Compound & Space group & Case & Method & Remark & Formation energy in the 0 charge state with the Fermi level at the valence band maximum [eV] \\
\hline
Al$_2$O$_3$ (aluminum(III) oxide) & R$\bar{3}$c & substitutional Cd on the Al site, growth conditions giving the lowest defect formation energy & ML-r²SCAN with HSE06 band edges & further charges may be stable & 3.73 \\
Al$_2$BaGe$_2$O$_8$ & C2/c & substitutional P on the Ge site, growth conditions giving the lowest defect formation energy & ML-r²SCAN with HSE06 band edges & further charges may be stable & 1.72 \\
antifluorite dimagnesium silicide & - & substitutional Ge on the Si site, growth conditions giving the lowest defect formation energy & ML-r²SCAN with HSE06 band edges & further charges may be stable & 0.04 \\
Ba$_2$Si$_3$O$_8$ (dibarium trisilicate) & C2/m & substitutional Al on the Si site, growth conditions giving the lowest defect formation energy & ML-r²SCAN with HSE06 band edges & further charges may be stable & 1.58 \\
BaBeTe$_2$ & I$\bar{4}$2d & substitutional Pr on the Ba site, growth conditions giving the lowest defect formation energy & ML-r²SCAN+rVV10 with HSE06 band edges & further charges may be stable & 1.25 \\
AgCuGa2O4 & P-6m2 & F on O's site, in the growth that favours it most & ML-r²SCAN with HSE06 band edges & further charges may be stable & 1.97 \\
Ge$_2$MnS$_{14}$Y$_6$ & P3 & interstitial H, growth conditions giving the lowest defect formation energy & ML-r²SCAN+rVV10 with HSE06 band edges & further charges may be stable & 2.22 \\
As$_3$In$_4$P & Pmm2 & substitutional N on the P site, growth conditions giving the lowest defect formation energy & ML-r²SCAN+rVV10 with HSE06 band edges & further charges may be stable & 1.77 \\
WMoSe4 & P-6m2 & V on Mo's site, in the growth that favours it most & ML-r²SCAN+rVV10 with HSE06 band edges & further charges may be stable & 0.42 \\
Zn3InAsTe3 & Pmm2 & Sb on Te's site, in the growth that favours it most & ML-r²SCAN+rVV10 with HSE06 band edges & further charges may be stable & 1.00 \\
CuZn2GaTe4 & I-42m & Zn on Ga's site, in the growth that favours it most & ML-r²SCAN with HSE06 band edges & further charges may be stable & 0.58 \\
Ag$_2$CdGeSe$_2$Te$_2$ & Fmm2 & substitutional Al on the Ge site, growth conditions giving the lowest defect formation energy & ML-r²SCAN+rVV10 with HSE06 band edges & further charges may be stable & 0.74 \\
HoTe$_2$Tl & R$\bar{3}$m & substitutional N on the Te site, growth conditions giving the lowest defect formation energy & ML-r²SCAN+rVV10 with HSE06 band edges & further charges may be stable & 1.37 \\
GaInP$_2$ & R3m & substitutional O on the P site, growth conditions giving the lowest defect formation energy & ML-r²SCAN with HSE06 band edges & further charges may be stable & 1.67 \\
MgSe$_2$O$_5$ (magnesium diselenite) & Pbcn & substitutional N on the O site, growth conditions giving the lowest defect formation energy & ML-r²SCAN with HSE06 band edges & further charges may be stable & 3.94 \\
TiSnO4 & Cm & Ca on Sn's site, in the growth that favours it most & ML-r²SCAN with HSE06 band edges & further charges may be stable & 4.05 \\
Bi$_7$Li$_3$Lu$_4$Mg$_3$Ni$_4$ & R3 & Bi self-interstitial, growth conditions giving the lowest defect formation energy & ML-r²SCAN with HSE06 band edges & further charges may be stable & 3.54 \\
SrTi5O11 & P21/c & Ti vacancy, in the growth that favours it most & ML-r²SCAN with HSE06 band edges & further charges may be stable & 5.31 \\
ZnSnO$_3$ (zinc tin trioxide) & R3c & substitutional Sb on the Sn site, growth conditions giving the lowest defect formation energy & ML-r²SCAN with HSE06 band edges & further charges may be stable & 0.09 \\
Er$_2$HfS$_5$ & Pnma & substitutional Al on the Hf site, growth conditions giving the lowest defect formation energy & ML-r²SCAN with HSE06 band edges & further charges may be stable & 1.46 \\
BaB$_4$O$_7$ (barium tetraborate) & Pmn2$_1$ & O vacancy, growth conditions giving the lowest defect formation energy & ML-r²SCAN with HSE06 band edges & further charges may be stable & 2.63 \\
CaSnO$_3$ (calcium metastannate) & Pnma & substitutional F on the O site, growth conditions giving the lowest defect formation energy & ML-r²SCAN with HSE06 band edges & further charges may be stable & 1.74 \\
Ba$_3$Ca$_2$S$_7$Te$_6$Zr$_4$ & I4mm & Zr vacancy, growth conditions giving the lowest defect formation energy & ML-r²SCAN+rVV10 with HSE06 band edges & further charges may be stable & 2.53 \\
AsLaSeSr & R3m & substitutional C on the As site, growth conditions giving the lowest defect formation energy & ML-r²SCAN+rVV10 with HSE06 band edges & further charges may be stable & 1.90 \\
Ca5ZnO6 & C2 & interstitial Ca, in the growth that favours it most & ML-r²SCAN with HSE06 band edges & further charges may be stable & 6.89 \\
MoO3 & Pna21 & interstitial H, in the growth that favours it most & ML-r²SCAN with HSE06 band edges & further charges may be stable & 0.73 \\
Al$_5$As$_4$P & C2 & Al antisite on the As site, growth conditions giving the lowest defect formation energy & ML-r²SCAN+rVV10 with HSE06 band edges & further charges may be stable & 3.15 \\
As$_4$HgIn$_4$Se & R3m & substitutional N on the Se site, growth conditions giving the lowest defect formation energy & ML-r²SCAN+rVV10 with HSE06 band edges & further charges may be stable & 3.41 \\
SrZnBeO3 & Cc & N on O's site, in the growth that favours it most & ML-r²SCAN with HSE06 band edges & further charges may be stable & 2.50 \\
GaNbO4 & Cmcm & Gd on Ga's site, in the growth that favours it most & ML-r²SCAN with HSE06 band edges & further charges may be stable & 1.39 \\
AlAs$_4$In$_3$ & P$\bar{4}$3m & substitutional Cr on the In site, growth conditions giving the lowest defect formation energy & ML-r²SCAN+rVV10 with HSE06 band edges & further charges may be stable & 1.50 \\
Bi$_4$Ti$_3$O$_{12}$ (BIT) & Pc & substitutional Hf on the Bi site, growth conditions giving the lowest defect formation energy & ML-r²SCAN with HSE06 band edges & further charges may be stable & 1.77 \\